Ba15Ga10Te3W2O45 [No. 82] by ML-r²SCAN → bulk elastic modulus 118 GPa
BaMgCaH4Br2 [No. 129] by ML-r²SCAN → bulk elastic modulus 33 GPa
Li3Be2(SbO4)F4 [No. 146] by ML-r²SCAN → bulk elastic modulus 81 GPa
NaLaSi2(P2Se6)(P2S6) [No. 1] by ML-r²SCAN → bulk elastic modulus 19 GPa